Q: What does ML-r2SCAN+rVV10 give for CdNaTbTe₃ (Cmcm, orthorhombic)?
A: The hole mass is 0.5 m_e.